Estimates, from a fitted model

# ML-estimated maximum zone-centre phonon frequency [cm⁻¹]
LuPSe4 (#141): 440
Au0.95Zr0.05: 170
LiGa0.95Cr0.05Si2O6: 1100
La2O: 280
P63/mmc Zr2In0.7Mg0.3C: 550
ErZn0.4Cu0.6AsO: 460
Dy2VSbO7: 800
Ce2Nb2WO11: 890
Fe1.94Mn0.06O3: 650
CsCuF3: 520
SnHfSe3: 220
Sr2LiIO6: 740
strontium squarate (#140): 2000
MgNi2O4: 630
ErRbCdTe3: 170
Cs2Si4N4O15: 1400